Estimates, from a fitted model

# ML-estimated formation enthalpy [eV atom⁻¹]; ML-estimated Young's modulus [GPa]; ML-estimated volume per atom [Å³]; ML-estimated highest phonon frequency [cm⁻¹]; ML-estimated melting point [K]
Ni₀.₉Mn₀.₁ -0.09 222 11.18 294 1682
SmBe3 -0.14 157 14.01 610 1659
Be2Si -0.08 239 11.67 539 1617
W₂AgCs₃O₈ -2.1 32.2 19.80 964 1050
RbSbO₃ -1.8 90 16.20 715 1679
MnOs2Re2O12 -1.5 86 14.47 971 1153
Zr₃Gd₄O₁₂ (#2) -3.9 209 13.46 746 2554
FeLa₃H₃S₄ -1.6 95 18.12 980 1533
La₂ZnO₄ -3.2 145 15.03 608 1902
IrGd -0.70 111 20.5 164 2007
Ga₂Dy₄O₉ (#14) -3.4 170 13.95 739 2219
Ag₁₇Si₄ 0.04 91 16.50 243 983
NaH₇O₄ -1.2 31.4 8.45 3720 415
SmTi₄Al₈ -0.45 182 17.25 369 1731
SnCu₂CoO₄ -1.2 105 12.44 700 1397
EuLu₄C₂Cl₇ -2.0 56 23.3 581 1259